{"compound": "Hf2Dy3Co4", "space_group": "P21/c", "method": "ML-r2SCAN", "N(E_F) [per eV per atom]": 0.63}